Approximate values from a learned model for real and hypothetical materials (not simulated directly)

[ML-r2SCAN+U, with HSE06's ε∞] NbO4Sc (P2/c, #13): static relative permittivity = 24.3
[ML-r2SCAN] HfMg2N2O (Amm2, #38): static relative permittivity = 23.5
[ML-r2SCAN] CH5MnO4P (Pnma, #62): static relative permittivity = 5.45
[ML-PBE0] Ba2Cu2HfSe5 (C2/m, #12): static relative permittivity = 25.1